Surrogate-model predictions

| compound | space group | case | functional | result |
|---|---|---|---|---|
| α-quartz SiO2 | - | Cd on Si's site next to interstitial C | ML-estimated HSE06 | binding energy of the complex formed via Cd_Si(-2) + C_i(+1) → Cd_Si–C_i(-1) 3.2 eV |
| wurtzite BeO | - | nearest-neighbor pair of Se on the O site and Ge substituting for Be | surrogate HSE06 | pair binding energy (Ge_Be(-2) + Se_O(-2) → Ge_Be–Se_O(-4)) 0.74 eV |
| tetragonal SnO | - | extra, interstitial F atom beside a Cu atom at an interstitial site | ML-estimated HSE06 | binding energy (positive if they attract) (Cu_i(+1) + F_i(-1) → Cu_i–F_i(0)) 0.53 eV |
| monoclinic ZrO2 | - | Al on Zr's site next to Cd on Zr's site | ML-estimated HSE06 | complex binding energy for total charge -1 1.16 eV |
| α-Al2O3 | - | S at a site normally held by O next to Zr on the Al sublattice | estimated HSE06 | complex binding energy with E_F at the valence band's top -1.08 eV |
| HfO2 | Pca21 | Be_Hf-P_O pair | ML-predicted HSE06 | complex binding energy, Be_Hf(-2) + P_O(+1) → Be_Hf–P_O(-1) 1.94 eV |
| silicon | - | first-neighbour pair formed by the Ni_i defect and Sc at a site normally held by Si | ML-predicted HSE06 | binding energy of the complex formed via Sc_Si(-1) + Ni_i(0) → Sc_Si–Ni_i(-1) 0.24 eV |
| CuAu-type InGaAs2 | - | Cu in place of one Ga atom paired with Na at an In site, an ordered alloy | ML-HSE06 | binding energy of the complex formed via Cu_Ga(-1) + Na_In(-1) → Cu_Ga–Na_In(-2) 0.14 eV |